Values estimated by a neural network

AlSnF₇ (P3₁21, no. 152) was studied in ML-r2SCAN, where its K0 equals 45.3 GPa.
the β-AlₓIn₁₋ₓGaO₃ (x = 0.75)/β-(AlₓIn₁₋ₓ)₂O₃ (x = 0.75) interface on a (−201) β-Al₀.₂₅Ga₁.₇₅O₃ substrate was studied in an ML model of a dielectric-dependent hybrid with spin–orbit coupling (remark: this method failed a lab check), where its Ec(second layer) - Ec(first layer) equals 0.47 eV.
amorphous Fe76B8P9Co7 was studied in ML-r2SCAN (remark: a learned potential made the glass), where its ρ equals 7.35 g/cm³.
a-SbTeS (atomic ratio Sb:Te:S = 53:27:20) was studied in ML-r2SCAN+D3 (remark: a learned potential made the glass), where its E_form equals -0.04 eV atom⁻¹.
Within ML-HSE06, the nitrogen self-interstitial (Nᵢ) in SrMg₂N₂ (I4/mcm, no. 140) (remark: further charges may be stable) is found to have a trap level Et − Ev (+1/0) of 1.20 eV.
HgIn₂As₂ (R-3m, no. 166) was studied in ML-r2SCAN+rVV10, where its elastic shear modulus equals 13.6 GPa.
Within an ML model of a dielectric-dependent hybrid with spin–orbit coupling, PbZr0.25Sn0.75O3/PbZr0.25Ge0.75O3 on SrTiO3(001) (remark: this method failed a lab check) is found to have an Ev(first layer) - Ev(second layer) of -0.10 eV.
amorphous Mg43Si40La17 oxynitride with 69% N was studied in ML-r2SCAN+rVV10 (remark: a learned potential made the glass), where its E_form equals -1.81 eV atom⁻¹.
Within ML-r2SCAN, Ta₃Re₃Ge₇C₂ (P222₁, no. 17) is found to have a K0 of 201 GPa.
NbNi3 on GaN(0001) was studied in ML-r2SCAN with HSE06 band edges (remark: this method failed a lab check), where its n-SBH equals 1.04 eV.
Tc₅Sn₃ (Pbam, no. 55) was studied in ML-r2SCAN, where its elastic shear modulus equals 66 GPa.
Within ML-r2SCAN, a-Si–Al–O–N (24.6 at.% Si, 12.1 at.% Al, 55 at.% O and 8.2 at.% N) (remark: a learned potential made the glass) is found to have a predicted band gap including tail states of 4.01 eV.
The (512) surface of CoNi (C2/m) was studied in ML-r2SCAN, where its work function equals 4.87 eV.
Within ML-r2SCAN, a neutral sulfur vacancy defect (Vac_{S}) in Cs₃SiS₃ (C2/m, no. 12) (S-rich conditions) is found to have a ΔEf of 3.53 eV.
Y₂Si₂O₇(111) with an Ag(001) overlayer was studied in ML-r2SCAN+rVV10 with HSE06 band edges, where its n-SBH equals 2.49 eV.
Within ML-r2SCAN, Cu₂Gd₂SeS₃ (I-4, no. 82) (remark: without LO-TO splitting) is found to have a highest optical phonon frequency at Γ of 300 cm⁻¹.
a-Te–Si–O (18.3 at.% Te, 15 at.% Si and 66.7 at.% O) was studied in ML-r2SCAN+rVV10 (remark: a learned potential made the glass), where its Young's modulus of elasticity equals 52.2 GPa.
a cubic Nb₃Al₂C(110) contact on cubic SrO(100) was studied in ML-r2SCAN+rVV10 with HSE06 band edges (remark: this method failed a lab check), where its n-SBH equals 0.82 eV.
Bromine in an interstitial position (Brᵢ) in MgIn₂SnAs₄ (I-42m, no. 121) was studied in an ML model of the study of a defect (r2SCAN+rVV10, against HSE06's band edges) (remark: further charges may be stable), where its E_form (mid-gap Fermi level, growth conditions favoring the defect) equals 2.84 eV.
Within ML-r2SCAN+rVV10, Rb₂AcLaPbSe₅ (P2/m, no. 10) (temperature: 300) is found to have an average lattice thermal conductivity κL at 300 K without isotope scattering (Boltzmann transport equation, r2SCAN) of 1.23 W/(m K).
the a-HfO₂/crystalline Au₃Ni interface, interfacial oxygen 7 nm⁻² was studied in ML-r2SCAN (remark: a learned potential made the glass), where its unrelaxed Wad equals 2.49 J/m^2.
Within ML-r2SCAN+rVV10 with HSE06 band edges, a cubic SrTiO₃(110)/cubic Ge(111) junction is found to have an Ev(film) - Ev(substrate) of -3.22 eV.
Within ML-r2SCAN, FeYP₂ (P2₁, no. 4) is found to have an elastic shear modulus of 65 GPa.
Within ML-r2SCAN, the (130) surface of BaGdAgSe3 (Cmcm) is found to have a γ_surf of 0.46 J/m^2.